Q: What does ML-r²SCAN give for Ba2Cu2CoO2S2 (space group I4/mmm)?
A: The ε(0) is 18.

Q: What does ML-r2SCAN and r2SCAN+rVV10 give for monoclinic RbFeSe₂ (space group C2/c)?
A: The ε(0) is 9.

Q: What does ML-r2SCAN and r2SCAN+rVV10 give for Bi3TaTe4 (space group P-43m)?
A: The ε(0) is 18.

Task: estimate the ML-r2SCANh result for Al5P3Te3 (space group Cmce).
Answer: ε(0) 10

Task: estimate the ML-r2SCAN+U and HSE06 result for orthorhombic U₃Sb₂PH₃O₁₅ (space group Pmma).
Answer: ε(0) 14

Q: What does ML-r2SCAN and r2SCAN+rVV10 give for Ca3AlP3 (space group Pnma)?
A: The ε(0) is 15.

Q: What does ML-r2SCAN and r2SCAN+rVV10 give for rhombohedral TlTmS₂ (space group R-3m)?
A: The ε(0) is 22.

Task: estimate the ML-r2SCAN and HSE06 result for Ta2V2Co3S3O19 (space group P-1).
Answer: ε(0) 10

Task: estimate the ML-r²SCAN result for tetragonal AgCu₂NbSe₄ (space group P-42m).
Answer: ε(0) 7

Q: What does ML-r2SCANh give for monoclinic BiPO₄ (space group P2₁/c)?
A: The ε(0) is 39.

Q: What does ML-r2SCAN+U and HSE06 give for tetragonal CrTi₅(PO₄)₆ (space group I-4)?
A: The ε(0) is 12.

Task: estimate the ML-HSE06 result for monoclinic Li₃Ba₃La₅O₁₂ (space group Pm).
Answer: ε(0) 29

Q: What does ML-r2SCAN+rVV10 give for orthorhombic YCuS₂ (space group Pnma)?
A: The ε(0) is 14.

Q: What does ML-r2SCAN and HSE06 give for hexagonal Ba₃EuRu₂O₉ (space group P6₃/mmc)?
A: The ε(0) is 26.

Q: What does ML-r²SCAN give for monoclinic ThZr₂F₁₂ (space group C2/m)?
A: The ε(0) is 11.

Task: estimate the ML-PBEsol result for monoclinic BTaO₄ (space group C2/c).
Answer: ε(0) 17